Learned estimates of DFT results for real and hypothetical materials (not first-principles results)

Q: What does ML-r2SCAN give for monoclinic GeSn$_5$O$_3$ in P2$_1$?
A: The bulk modulus K is 38.9 GPa.

Q: What does ML-r2SCAN give for Sr3Mg4Zn2 in C2/m?
A: The bulk modulus K is 26.1 GPa.

Q: What does ML-r2SCAN give for tetragonal Ga$_2$ZnHf in I4/mmm?
A: The bulk modulus K is 110 GPa.

Task: estimate the ML-r2SCAN result for monoclinic Ag$_6$NbTaO$_8$ in P2$_1$/m.
Answer: bulk modulus K 94 GPa